These calculated values have been blurred a little, so none is exact

approximate HSE06 gives the Hf_La-H_i complex in hexagonal La2O3 in P-3m1 (remark: a level of Hf_La–H_i(-1) may be missing; a level of Hf_La(0) may be missing) an association energy for Hf_La(0) + H_i(-1) → Hf_La–H_i(-1) of 0.43 eV.
approximate HSE06 predicts that the first-neighbour pair formed by the Ge-on-C substitution and Ge on the C sublattice in C in Fd-3m has a neutral-state association energy of -2.27 eV.